# Values estimated by a neural network (not first-principles results)

formula & method & remark & separation work [J m-2] \\
\hline
I-42m NiSi3P4(102) on R3m GeTe(11-20) & ML-r²SCAN+rVV10 & this method failed a lab check & 0.91 \\
Au(100) grown on Sr2Nb5O9(001) & ML-r²SCAN+rVV10 & this method failed a lab check & 1.63 \\
PrScO3(100) grown on PtGe2(101) & ML-r²SCAN+rVV10 & this method failed a lab check & 1.29 \\
Nb3Ge(100) grown on CaS(100), lattice match 2 & ML-r²SCAN+rVV10 & this method failed a lab check & 1.24 \\